ML-HSE06 hybrid DFT gives Eu on Li's site in Li2Pt(IO3)6 (space group P3) (remark: further charges may be stable) a transition level above valence band (0/-1) of 3.07 eV.

ML-DD-RSH-CAM predicts that a vacant Te site in Rb2La2Hg2Te3S3 (space group P-1) (remark: further charges may be stable) has a transition level above valence band (0/-1) of 1.95 eV.

ML-r2SCAN with HSE06 band edges gives an O interstitial in SrCa(CO3)2 (space group P321) (remark: further charges may be stable) a transition level above valence band (0/-1) of 2.50 eV.

ML-r2SCAN with HSE06 band edges gives an O interstitial in Mg5CdO6 (space group C2/m) (remark: further charges may be stable) a transition level above valence band (0/-1) of 3.30 eV.

ML-r2SCAN with HSE06 band edges predicts that B on C's site in Sc4C3 (space group I-43d) (remark: further charges may be stable) has a transition level above valence band (0/-1) of 0.00 eV.

ML-HSE06 hybrid DFT gives a vacant C site in Si4BC4P (space group R3m) (remark: further charges may be stable) a transition level above valence band (0/-1) of 2.10 eV.

ML-HSE06 hybrid DFT gives substitutional Sm on the Pd site in K2Pd (space group Fm-3m) (remark: further charges may be stable; 4f levels left out) a transition level above valence band (0/-1) of 1.80 eV.

ML-r2SCAN with HSE06 band edges gives substitutional Li on the Cd site in CdBeSe2 (space group Pna21) (remark: further charges may be stable) a transition level above valence band (0/-1) of 0.27 eV.